# Neural-network predictions for real and hypothetical materials (not first-principles results)

ML-r2SCAN gives Bi-doped hcp-Co at 550 K a grain-boundary segregation free energy ΔG_seg of -0.96 eV. ML-r2SCAN with HSE06 band edges predicts that a v_S center in PHS₂ in No. 33 (at the allowed chemical potentials that minimize its formation energy) (remark: further charges may be stable) has a ΔHf (EF = E_VBM + Eg/2) of 1.06 eV. ML-r2SCANh predicts that TlSc(SO₄)₂ in No. 164 has a heat of formation of -2.03 eV atom⁻¹. ML-r2SCAN predicts that the Sr-La-Nb-Cr compound Sr₈La₄Nb₃Cr₃ in No. 8 has a bulk modulus B0 of 20.4 GPa. ML-r2SCAN+rVV10 gives the (0001) face of Cu₃ZnTe₄ (copper zinc telluride) in No. 156 a WF of 5.59 eV. ML-r2SCAN predicts that the Pr–Zr antisite pair in Pr₂ZrS₅ (praseodymium zirconium sulfide) in No. 62 (charge: 0) has an antisite pair formation energy (nearby sites) of 1.68 eV. ML-vdW-DF3-opt2 gives Nb₃SiS₆Po₂ in No. 44 an estimated band-gap energy of 0.00 eV. ML-r2SCAN+rVV10 predicts that KPbAuS3 in Cmcm has an effective hole mass of 1.00 m0. an ML model of the study of adsorption in HSE06+D4 (starting from r2SCAN's structures) predicts that the (103) face of PrNi₂As₂ (praseodymium nickel arsenide) in No. 139 has an E_ads of H₂O (HSE06+D4) of -0.75 eV. ML-HSE06 with spin–orbit coupling gives the zinc selenide/Hg₀.₀₆₂₅Zn₀.₉₃₇₅S₀.₅₆₂₅Te₀.₄₃₇₅ heterojunction, coherently strained to (001)-oriented ZnSe (remark: this method failed a lab check) a valence band lineup (ZnSe measured from Hg₀.₀₆₂₅Zn₀.₉₃₇₅S₀.₅₆₂₅Te₀.₄₃₇₅) of -0.54 eV. ML-r2SCAN+rVV10 with HSE06 band edges predicts that the Fm3̄m copper(111)/R3̄m LaCuO₂(011̄2) interface (remark: this method failed a lab check) has an n-type SBH of 1.57 eV. ML-r2SCAN+rVV10 gives nickel(001) bonded to tantalum monoboride (101) (remark: this method failed a lab check) a W_sep of 4.75 J/m^2. ML-r2SCAN gives Hf₂Mn₁₅Ag₃As₃P₇ in No. 194 a heat of formation of -0.49 eV atom⁻¹. ML-r2SCAN+rVV10 and HSE06 predicts that Ge₂Se₇O₁₅F₁₆ in No. 166 has a high-frequency dielectric constant of 2.45. ML-RPBE predicts that the (101̄0) face of Zr₂Co₄P₃ (zirconium cobalt phosphide) in No. 189 has a N adsorption energy (RPBE) of -1.30 eV. ML-r2SCAN gives largely disordered Ca₃Pb deposited on a-HfSiO₄, with 7 O/nm² at the interface (remark: a learned potential made the glass; this method failed a lab check) a gate electrode EWF of 3.68 eV. ML-r2SCAN with HSE06 band edges predicts that interstitial Hf in HfZrO4 in P-1 (remark: further charges may be stable) has a donor level (1+/0) above Ev of 4.60 eV. ML-r2SCAN with HSE06's shift predicts that non-crystalline Al₀.₅₇Si₀.₃₉P₀.₀₄O₁.₇₄ (remark: a learned potential made the glass; this method failed a lab check) has an estimated optical band gap (Tauc) of 6.24 eV. an ML model of a dielectric-dependent hybrid with spin–orbit coupling predicts that the β-AlₓIn₁₋ₓGaO₃ (x = 0.5)/β-AlₓIn₁₋ₓGaO₃ (x = 0.75) heterojunction, coherently strained to (010)-oriented β-Ga₂O₃ (remark: this method failed a lab check) has a valence band lineup (β-Al₀.₅In₀.₅GaO₃ measured from β-Al₀.₇₅In₀.₂₅GaO₃) of 0.20 eV. ML-r2SCAN with HSE06 band edges gives aluminum nitride (0001̄) with a Ta₃B₄ overlayer (remark: this method failed a lab check) an n-type SBH of 2.17 eV. ML-r2SCAN+rVV10 with HSE06 band edges gives cadmium(0001) bonded to magnesium orthosilicate (100) an n-type SBH of 3.17 eV. ML-r2SCAN+rVV10 gives amorphous Zn45Ge27W20In8 oxide (remark: a learned potential made the glass) an energy of formation from the elements of -1.84 eV atom⁻¹. ML-r2SCAN predicts that amorphous Si93Sc7 oxynitride with 29% N (remark: a learned potential made the glass) has a form. energy of -2.32 eV atom⁻¹. ML-r2SCAN+rVV10 gives a v_N⁰ center in RuB₃₁N₃₂ in No. 44 (N-rich conditions) an E_f of 4.48 eV. ML-r2SCAN+rVV10 with HSE06 band edges gives Pm-3m PdCu3(100) on P2/c GdTaO4(010) (remark: this method failed a lab check; 4f levels left out) an n-type SBH of 1.17 eV. ML-r2SCAN+U+rVV10 predicts that nickelous iodide (NiI₂) in No. 166 (remark: without LO-TO splitting) has an ω_max(Γ) of 190 cm⁻¹. ML-r2SCAN predicts that Eu₃NbAl₈In₆Ga₂ in No. 3 has an estimated band-gap energy of 0.00 eV. ML-r2SCAN gives ScIr on Si(001) an interfacial energy of 0.56 J/m^2. ML-r2SCAN gives BiTa on amorphous ZrO2 with 4.5 O/nm² between them (remark: a learned potential made the glass; this method failed a lab check) a gate electrode EWF of 4.18 eV. ML-r2SCAN+rVV10 with HSE06 band edges gives F-43m InAs(110) on P-43m Cu3VSe4(110) a valence band lineup (InAs measured from Cu₃VSe₄) of 0.18 eV. ML-r2SCAN+rVV10 predicts that AsPS₄ (2L) (remark: this method failed a lab check) has a work of separation W_sep of 0.229 J/m^2. ML-r2SCAN+rVV10 with HSE06 band edges gives the P4₂/mnm molybdenum dioxide (101)/C2/m SrBiO₃(111) interface (remark: this method failed a lab check) an n-type SBH of -0.18 eV.